Machine-learning estimates, not calculations

When the Sn(110)/YCuS2(001) interface is calculated with surrogate r2SCAN+rVV10 (remark: this method failed a lab check: work of separation), the work of separation W_sep is 0.5 J m⁻². We ran surrogate r2SCAN+rVV10 on the PtAl(110)/ScAlO3(100) interface (remark: this method failed a lab check: work of separation) and found that its work of separation W_sep is 2.1 J m⁻². When the Nb3S4(10-10)/KBr(100) interface is calculated with surrogate r2SCAN+rVV10 (remark: this method failed a lab check: work of separation), the work of separation W_sep is 0.8 J m⁻². When the Ti2AlN(0001)/SrCO3(001) interface is calculated with surrogate r2SCAN+rVV10 (remark: this method failed a lab check: work of separation), the work of separation W_sep is 0.9 J m⁻².